Machine-learning estimates, not calculations

With ML-r2SCAN, we obtain for Co migration by the interstitial mechanism in Al2O3 in C2/m (θ-phase, charge +3) a migration barrier of 1.48 eV.
With ML-predicted HSE06, we obtain for the As_N-B_Si pair in beta-Si3N4 in P63/m a pair binding energy at total charge +3 of 2.89 eV.
With surrogate HSE06, we obtain for interstitial Cr next to interstitial Cu in monoclinic ZrO2 in P21/c a complex binding energy for total charge +3 of 0.08 eV.
With ML-HSE06, we obtain for the 1NN complex of Cu at a site normally held by Ga with an interstitial F atom in β-Ga2O3 a complex binding energy, Cu_Ga(0) + F_i(0) → Cu_Ga–F_i(0) of 0.7 eV.
With ML-HSE06, we obtain for La_Y with a neighbouring V_Y in the -3 charge state in YOF in R-3m (rhombohedral) a migration barrier of 3.08 eV.
With ML-predicted HSE06, we obtain for the K_i defect in the first coordination shell of the K_i defect in alpha-quartz SiO2 in P3221 a pair binding energy at total charge +2 of -0.95 eV.
With ML-predicted r2SCAN, we obtain for Ar_int(0) in CdTe in F-43m (zinc-blende) an activation energy for migration of 0.72 eV.
Calculations on one Zr atom in place of a host Be atom next to Ti on the Be sublattice in wurtzite BeO with ML-predicted HSE06 yield a binding energy of the complex formed via Ti_Be(-1) + Zr_Be(0) → Ti_Be–Zr_Be(-1) of 2.17 eV.